Neural-network predictions for possibly hypothetical materials (not first-principles results):

Zr$_3$CoAu$_2$ZnIn$_2$ [P4/m, No. 83] by ML-r2SCAN => imaginary part of the interband dielectric function at 0.75 eV 34.9
ZnTi$_4$N$_2$O [P$\bar{6}$m2, No. 187] by ML-r2SCAN => imaginary part of the interband dielectric function at 0.75 eV 52
Mn$_4$GaSiN$_2$ [P$\bar{6}$m2, No. 187] by ML-r2SCAN => imaginary part of the interband dielectric function at 0.75 eV 41.1
Pt6S2F [C2/m] by ML-r2SCAN => imaginary part of the interband dielectric function at 0.75 eV 41.1
AuGeBi [F$\bar{4}$3m, No. 216] by ML-r2SCAN => imaginary part of the interband dielectric function at 0.75 eV 88
V$_5$Bi$_2$N$_3$ [R$\bar{3}$m, No. 166] by ML-r2SCAN => imaginary part of the interband dielectric function at 0.75 eV 56
Mg$_{24}$Nb$_8$ZnAg$_3$ [C2, No. 5] by ML-r2SCAN+rVV10 => imaginary part of the interband dielectric function at 0.75 eV 57
Sc4IrRh3 [P4/mmm] by ML-r2SCAN => imaginary part of the interband dielectric function at 0.75 eV 69
Nb$_3$CSe$_3$ [P6$_3$/m, No. 176] by ML-r2SCAN => imaginary part of the interband dielectric function at 0.75 eV 19.9
LiGe4Bi2Te2 [P-43n] by ML-r2SCAN+rVV10 => imaginary part of the interband dielectric function at 0.75 eV 22.3
CoRh$_2$Bi [I4/mmm, No. 139] by ML-r2SCAN => imaginary part of the interband dielectric function at 0.75 eV 25.1
ordered Y$_2$Mg$_{0.5}$Zn$_{0.5}$Al [R$\bar{3}$m, No. 166] by ML-r2SCAN => imaginary part of the interband dielectric function at 0.75 eV 11.9